Compound & Method & Remark & Φ$_{Bn}$ [eV] \\
\hline
LaGa2 on GaN(10-10) & ML-r2SCAN with HSE06 band edges & this method failed a lab check & 0.95 \\
ScRh3 on ZnS(001) & ML-r2SCAN with HSE06 band edges & this method failed a lab check & 0.85 \\
FePt$_3$/AlGaN$_2$(10$\bar{1}$0) interface & ML-r2SCAN with HSE06 band edges & this method failed a lab check & 2.23 \\
ZrC/Si(111) interface & ML-r2SCAN with HSE06 band edges & this method failed a lab check & 0.34 \\
WB2 on α-Ga2O3(11-20) & ML-r2SCAN with HSE06 band edges & this method failed a lab check & 0.27 \\
LaIr$_5$/AlGaAs$_2$(110) interface & ML-r2SCAN with HSE06 band edges & this method failed a lab check & 0.83 \\
ScAu/diamond(110) interface & ML-r2SCAN with HSE06 band edges & this method failed a lab check & 4.38 \\
V2C on AlAs(001) & ML-r2SCAN with HSE06 band edges & this method failed a lab check & 0.82 \\
MgRh on Si(001) & ML-r2SCAN with HSE06 band edges & this method failed a lab check & 0.53 \\
YIn$_3$/β-Ga$_2$O$_3$($\bar{2}$01) interface & ML-r2SCAN with HSE06 band edges & this method failed a lab check & -0.17 \\
HfAl3 on InAlAs2(001) & ML-r2SCAN with HSE06 band edges & this method failed a lab check & 0.40 \\
ZrRu/β-Ga$_2$O$_3$(100) interface & ML-r2SCAN with HSE06 band edges & this method failed a lab check & 0.13 \\
TaPd2 on 3C-SiC(001) & ML-r2SCAN with HSE06 band edges & this method failed a lab check & 0.68 \\
ScSn$_2$/GaN(000$\bar{1}$) interface & ML-r2SCAN with HSE06 band edges & this method failed a lab check & 0.44 \\
ScRh$_3$/H-terminated diamond(100) interface & ML-r2SCAN with HSE06 band edges & this method failed a lab check & 4.30 \\
MgIn on AlGaN2(0001) & ML-r2SCAN with HSE06 band edges & this method failed a lab check & 1.89 \\
TaNi$_2$/InGaP$_2$(001) interface & ML-r2SCAN with HSE06 band edges & this method failed a lab check & 0.82 \\
Ta$_2$Co/ZnO(000$\bar{1}$) interface & ML-r2SCAN with HSE06 band edges & this method failed a lab check & 0.06 \\
Zr$_5$Ge$_3$/AlSb(110) interface & ML-r2SCAN with HSE06 band edges & this method failed a lab check & 0.83 \\
Cr$_3$Ge/Ge(110) interface & ML-r2SCAN with HSE06 band edges & this method failed a lab check & 0.56 \\
ScIn3 on Si(001), with segregated Ir & ML-r2SCAN with HSE06 band edges & this method failed a lab check & 0.20 \\
ZrRh$_3$/Cd$_2$SeTe(110) interface & ML-r2SCAN with HSE06 band edges & this method failed a lab check & -0.20 \\
Mo$_2$N/Cd$_2$SeTe(001) interface & ML-r2SCAN with HSE06 band edges & this method failed a lab check & 0.02 \\
TaNi$_2$Ga/Si(111) interface, with Ga segregated at the interface & ML-r2SCAN with HSE06 band edges & this method failed a lab check & 0.52 \\
ZrCu5 on Si(001), with segregated Sc & ML-r2SCAN with HSE06 band edges & this method failed a lab check & 0.25 \\
PtAl$_2$/Ge(110) interface & ML-r2SCAN with HSE06 band edges & this method failed a lab check & 0.65 \\
VPt$_2$/GaN(0001) interface & ML-r2SCAN with HSE06 band edges & this method failed a lab check & 1.26 \\
PdGa$_5$/Si(111) interface & ML-r2SCAN with HSE06 band edges & this method failed a lab check & 0.72 \\
ZrGa/O-terminated diamond(100) interface & ML-r2SCAN with HSE06 band edges & this method failed a lab check & 3.30 \\
PdSn/4H-SiC(000$\bar{1}$) interface & ML-r2SCAN with HSE06 band edges & this method failed a lab check & 1.40 \\
ZrN/SiGe(110) interface & ML-r2SCAN with HSE06 band edges & this method failed a lab check & 0.75 \\
ScRu on InP(110) & ML-r2SCAN with HSE06 band edges & this method failed a lab check & 0.19 \\